Estimated by a model fitted to DFT

| Crystal | Functional | Remark | Result |
|---|---|---|---|
| P6₃/mmc TaS₂ (0001)/Pnnm NiSb₂ (010) interface | ML-predicted r²SCAN+rVV10 | - | separation work 0.59 J/m² |
| CoAl(110) on LiYF4(112) (scheelite structure) | ML-predicted r²SCAN+rVV10 | this method failed a lab check: a work of adhesion's change between two substrates | ideal work of separation (W_sep) 0.54 J/m² |
| Pm-3m SmRh (100)/Cmcm ScGe₂ (021) interface | ML-predicted r²SCAN+rVV10 | - | separation work 3.58 J/m² |
| Pm-3n V3Si(111) on Im-3m Li(111) | ML-predicted r²SCAN+rVV10 | - | separation work 2.09 J/m² |
| C2/c Ta₂O₅ (100)/I4₁/amd TiO₂ (101) interface | ML-predicted r²SCAN+rVV10 | - | separation work 0.85 J/m² |
| Im-3m Nb(110) on Cmcm HfTe5(010) | ML-predicted r²SCAN+rVV10 | - | separation work 1.7 J/m² |
| P-42₁m BaS₃ (101)/Fm-3m SrF₂ (111) interface | ML-predicted r²SCAN+rVV10 | - | separation work 0.38 J/m² |
| Fddd TiSi₂ (111)/I4/mcm Zr₂Si (001) interface | ML-predicted r²SCAN+rVV10 | - | separation work 3.68 J/m² |
| Cu (111)/β-silicon nitride-structured Si₃N₄ (10−10) stack | ML-predicted r²SCAN+rVV10 | this method failed its lab check | ideal work of separation (W_sep) 2.07 J/m² |
| Fddd TiSi₂ (001)/Pm-3m RuAl (111) interface | ML-predicted r²SCAN+rVV10 | - | separation work 5.27 J/m² |
| R-3c Al₂O₃ (0001)/R-3m KSmS₂ (0001) interface | ML-predicted r²SCAN+rVV10 | - | separation work 0.74 J/m² |
| P3₁12 V₆C₅ (0001)/R-3m Bi (0001) interface | ML-predicted r²SCAN+rVV10 | - | separation work 1.09 J/m² |